Surrogate-model predictions

Compound, Method, Remark, Result
tetragonal GeO2(110)/α-Ge3N4(10-10) junction, ML-predicted r2SCAN+rVV10, -, ideal work of separation (W_sep) 1.16 J/m^2
cubic Cs2TeCl6(110)/1:2 ordered perovskite Ba3MgNb2O9(11-20) junction, ML-predicted r2SCAN+rVV10, -, ideal work of separation (W_sep) 0.68 J/m^2
rhombohedral KNdTe2(10-14)/monoclinic Ba3As14(010) junction, ML-predicted r2SCAN+rVV10, -, ideal work of separation (W_sep) 0.37 J/m^2
cubic Rb2O(110)/orthorhombic AlTaO4(010) junction, ML-predicted r2SCAN+rVV10, -, ideal work of separation (W_sep) 1.55 J/m^2
I4/mmm Pt2Si(101) on Im-3m W(111), ML-predicted r2SCAN+rVV10, -, ideal work of separation (W_sep) 3.94 J/m^2
P-3m1 Ag2F(10-10) on Pm-3m YAg(110), ML-predicted r2SCAN+rVV10, -, ideal work of separation (W_sep) 3.24 J/m^2
KCl(110) covered by Ca(111), ML-predicted r2SCAN+rVV10, this method failed a lab check: a work of adhesion's change between two substrates, separation work 0.47 J/m^2
orthorhombic RuB2(100)/tetragonal Cu2HgSiTe4(103) junction, ML-predicted r2SCAN+rVV10, this method failed a lab check: work of separation, ideal work of separation (W_sep) 1.47 J/m^2